formula, symmetry, method, result
tetragonal Pd₂CaS₄, "I4̄, #82", ML-hybrid DFT (HSE06), electronic dielectric constant 9
rhombohedral Ga₃YS₆, "R3̄, #148", ML-hybrid DFT (HSE06), electronic dielectric constant 6.4
trigonal PbNbUO₆, "P3̄1c, #163", ML-hybrid DFT (HSE06), electronic dielectric constant 4.8
monoclinic Ca₃Te₂S, "C2, #5", ML-r2SCAN+rVV10 and PBEsol+U, electronic dielectric constant 5.8
trigonal Zn₂O₃H₂, "P3̄m1, #164", ML-DFT (r2SCAN), electronic dielectric constant 3.5
AgZn2InS4, I-4, ML-DFT (r2SCAN), r2SCAN electronic dielectric constant 6.0
Lu4Tl3HSe2O13, R3m, ML-DFT (r2SCAN), electronic dielectric constant 4.1
orthorhombic BiNaO₂, "Cmcm, #63", ML-hybrid DFT (HSE06), electronic dielectric constant 4.3